a-SiO2/a-HfO2 interface with CsO_x interlayer | ML-r2SCAN (remark: a learned potential made the glass; this method failed a lab check; the HfO2 is largely crystalline) | Vth shift -2.185 V
amorphous SiO2/HfO2 with an oxide layer of 50% Ca and 50% Ge | ML-r2SCAN (remark: a learned potential made the glass; this method failed a lab check; the HfO2 is largely crystalline) | Vth shift -0.467 V